Machine-learning estimates, not calculations

tetragonal MoB(001) on a cubic ZnTe(100) substrate by ML-predicted r2SCAN+rVV10 (remark: this method failed a lab check: work of separation) -> W_sep 1.3 J/m2
P4/mbm KAlF4(001) on Fm-3m BaS(100) by ML-predicted r2SCAN+rVV10 -> W_sep 0.22 J/m2
Ba(110) on VB(101) (CrB structure) by ML-predicted r2SCAN+rVV10 (remark: this method has passed no lab check, and failed one on pairs that react) -> W_sep 2.1 J/m2
Fm-3m ThP(100) on Fm-3m Ca(100) by ML-predicted r2SCAN+rVV10 -> W_sep 1.1 J/m2
orthorhombic perovskite YScO3(100) on a half-Heusler ThNiSn(110) substrate by ML-predicted r2SCAN+rVV10 -> W_sep 1.38 J/m2
orthorhombic MgSiN2(010) on a polar orthorhombic ZrO2(100) substrate by ML-predicted r2SCAN+rVV10 -> W_sep 3.02 J/m2
P6/mmm NdGa2(0001) on Imm2 Cu2GeTe3(101) by ML-predicted r2SCAN+rVV10 -> W_sep 2.28 J/m2
trigonal Ta2C(0001) on a face-centered cubic Pd(100) substrate by ML-predicted r2SCAN+rVV10 -> W_sep 5.91 J/m2
Pmn21 WTe2(001) on I4/mcm Co2B(110) by ML-predicted r2SCAN+rVV10 -> W_sep 1.79 J/m2
P63/mmc CrSb(0001) on Pbcn W2C(101) by ML-predicted r2SCAN+rVV10 -> W_sep 3.8 J/m2
Pnma Cr3C(011) on Pna21 ZnGeN2(010) by ML-predicted r2SCAN+rVV10 (remark: this method failed a lab check: work of separation) -> W_sep 3.65 J/m2
orthorhombic Mo2C(010) on a rhombohedral MgPdF6(01-12) substrate by ML-predicted r2SCAN+rVV10 (remark: this method failed a lab check: work of separation) -> W_sep 4.73 J/m2
D019 Ti3Al(10-10) on a MAX-phase Zr2InN(0001) substrate by ML-predicted r2SCAN+rVV10 -> W_sep 3.92 J/m2
monoclinic TiO(201) on a cubic LaS(100) substrate by ML-predicted r2SCAN+rVV10 -> W_sep 1.6 J/m2
tetragonal NbP(001) on a hexagonal WN(10-10) substrate by ML-predicted r2SCAN+rVV10 -> W_sep 3.97 J/m2
Pbam Pb3O4(100) on Fd-3m C(110) by ML-predicted r2SCAN+rVV10 -> W_sep 2.2 J/m2